HgZn3Se4 (Ccc2), interstitial Se
functional: ML-r2SCAN+rVV10 with HSE06 band edges
remark: further charges may be stable
charge-state transition level (0/+) referenced to the VBM: 0.35 eV

ordered ZnTe₀.₅S₀.₅ (Cm), S-on-Zn antisite defect
functional: ML-HSE06 hybrid DFT
remark: further charges may be stable
charge-state transition level (0/+) referenced to the VBM: 0.22 eV

RbLiMoO₄ (rubidium lithium molybdenum oxide) (Cc), Mg dopant on a Li site
functional: ML-r2SCAN with HSE06 band edges
remark: further charges may be stable
charge-state transition level (0/+) referenced to the VBM: 4.89 eV

GaNbO4 (C2/m), N on O's site
functional: ML-r2SCAN with HSE06 band edges
remark: further charges may be stable
charge-state transition level (0/+) referenced to the VBM: 1.25 eV

K₈Ge₃Mo₄Pb₉O₃₃ (P2₁), vacancy on the Pb sublattice
functional: ML-DD-RSH-CAM
remark: further charges may be stable
charge-state transition level (0/+) referenced to the VBM: 1.51 eV

LaLuO₃ (lanthanum lutetium oxide) (Pnma), Zr dopant on a La site
functional: ML-DD-RSH-CAM
remark: further charges may be stable
charge-state transition level (0/+) referenced to the VBM: 5.80 eV

Ni3(AsO4)2 (P21/c), interstitial O
functional: ML-DD-RSH-CAM
remark: further charges may be stable
charge-state transition level (0/+) referenced to the VBM: 2.49 eV

AuInS2 (Ibam), Cl on S's site
functional: ML-HSE06 hybrid DFT
remark: further charges may be stable
charge-state transition level (0/+) referenced to the VBM: 1.58 eV

ZnInGaO₄ (zinc indium gallium oxide) (Cmcm), interstitial H atom
functional: ML-HSE06 hybrid DFT
remark: further charges may be stable
charge-state transition level (0/+) referenced to the VBM: 2.72 eV

SiS₂ (I4̄2d), Nb dopant on a Si site
functional: ML-HSE06 hybrid DFT
remark: further charges may be stable
charge-state transition level (0/+) referenced to the VBM: 1.47 eV

V₂As₂SO₇ (Pmc2₁), vacancy on the O sublattice
functional: ML-DD-RSH-CAM
remark: further charges may be stable
charge-state transition level (0/+) referenced to the VBM: 2.08 eV

ordered Mg₀.₇₅Hg₀.₂₅Te (P4̄3m), Cr dopant on a Mg site
functional: ML-DD-RSH-CAM
remark: further charges may be stable
charge-state transition level (0/+) referenced to the VBM: 0.53 eV